Within ML-DFT (r2SCAN), triclinic Ba₃Sr₃ZrO₈ [P-1, triclinic] (remark: without LO-TO splitting) is found to have a highest phonon wavenumber at q = 0 (without LO–TO splitting) of 558 cm-1. Cd(0001) on Ta2C(01−11) (anti-CdI2 structure) was studied in ML-r²SCAN+rVV10 (remark: this method failed a lab check), where its ideal work of separation (W_sep) equals 1.98 J m⁻². Within ML-r²SCAN+U, monoclinic Sr₂ZnCoO₄ [P2₁/m, monoclinic] is found to have a G of 44.0 GPa. Within ML-hybrid DFT (HSE06), Li4TcF10 [Pca21] is found to have an estimated energy gap of 2.41 eV. Within ML-DFT (r2SCAN), a (210) slab of cubic Ba₃PdN [Pm-3m, cubic] is found to have a surface energy of 0.40 J m⁻². rhombohedral Ca₄MgGa₃ [R-3m, rhombohedral] was studied in ML-DFT (r2SCAN), where its G equals 25.8 GPa. Within ML-r²SCAN+rVV10, monoclinic Ge₇F₁₆ [Cc, monoclinic] is found to have a bulk modulus B of 22.1 GPa. ZrSiTe/1L-BiOCl was studied in ML-r²SCAN+rVV10 with HSE06 band edges (remark: this method failed a lab check), where its barrier height ΦBn equals 0.21 eV. CaTl4ZnTe8 [C2] was studied in ML-PBE0, where its ΔHf equals -0.43 eV per atom. Ge4TeSe3 [P63mc] (temperature: 300) was studied in ML-DFT (r2SCAN), where its κL (avg., isotopically pure, 300 K, r2SCAN-BTE) equals 2.90 W/m-K. A (001) slab of triclinic C₁₃H₁₈N₂O₃Sn [P-1, triclinic] was studied in ML-r²SCAN+rVV10, where its E_vac − E_VBM equals 4.96 eV. glassy Al₀.₄₅Si₀.₄Ta₀.₁₅O₁.₈₅ was studied in ML-DFT (r2SCAN) (remark: a learned potential made the glass), where its estimated band gap including tail states equals 3.91 eV. rhombohedral CsHf₂(AsO₄)₃ [R-3c, rhombohedral] was studied in ML-DFT (r2SCAN), where its r2SCAN-calculated ε_inf equals 3.00. a film of a-Sn₀.₆Si₀.₄O₂ on InGaAs₂ was studied in ML-r²SCAN with hybrid band edges (remark: a learned potential made the glass; this method failed a lab check), where its ΔEc (Sn₀.₆Si₀.₄O₂ relative to InGaAs₂) equals 0.74 eV. Within ML-r²SCAN+rVV10, R-3m RbLaS₂(10-14) with a R-3m KLaO₂(0001) overlayer (remark: this method failed a lab check) is found to have a separation work of 0.30 J m⁻². AuGa on GaAs(001) was studied in ML-r²SCAN with HSE06 band edges (remark: this method failed a lab check), where its barrier height ΦBn equals 0.80 eV. cubic Si₃N₄ [Fd-3m, cubic] (temp. 300 K) was studied in ML-DFT (r2SCAN), where its monoisotopic lattice thermal conductivity equals 115 W/m-K. Within ML-r²SCAN with HSE06 band edges, N on O's site in La2MgPtO6 [P21/c] (in the growth that favours it most) (remark: further charges may be stable) is found to have a formation energy with the Fermi level at midgap of 3.72 eV. monoclinic Ac₂ScGaO₆ [P2₁/c, monoclinic] was studied in ML-DFT (r2SCAN), where its estimated energy gap equals 5.04 eV. A (0001) slab of hexagonal AuInSe₂ [P6₃/mmc, hexagonal] was studied in ML-BEEF-vdW, on RPBE's structures, where its ΔE_ads of S* (DFT, BEEF-vdW) equals 0.85 eV. amorphous Ga88Zn12 oxide was studied in ML-r²SCAN+rVV10 (remark: a learned potential made the glass), where its formation energy per atom (E_form) equals -1.96 eV per atom. Within ML-r²SCAN+rVV10 with HSE06 band edges, Pm-3m HoMg(100) on P63mc ZnO(11-20) (remark: this method failed a lab check; 4f levels left out) is found to have a barrier height ΦBn of -0.06 eV. As and Pd on each other's sites in Ca3Pd4As4 [Immm] (charge: 0) was studied in ML-DFT (r2SCAN), where its energy cost of swapping two nearby atoms equals 1.12 eV. a film of P6₃/mmc Ti(10-11) on Fm-3m SrF₂(110), coincidence cell 2 was studied in ML-r²SCAN+rVV10 with HSE06 band edges (remark: this method failed a lab check), where its barrier height ΦBn equals 1.63 eV.